# Learned estimates of DFT results (not calculations)

Compound & Theory & Remark & Young's modulus [GPa] \\
\hline
amorphous Ge₅₃Te₄₁P₆ & ML-r²SCAN+rVV10 & a learned potential made the glass & 35.1 \\
amorphous Ni₆₇Ti₂₈Al₅ & ML-r²SCAN & a learned potential made the glass; the modulus is about 15% above a fully relaxed glass's & 126 \\
amorphous Sn65Zr35 oxide & ML-r²SCAN+rVV10 & a learned potential made the glass & 131 \\
amorphous Nb55La20Bi17Mg8 oxide & ML-r²SCAN+rVV10 & a learned potential made the glass & 72 \\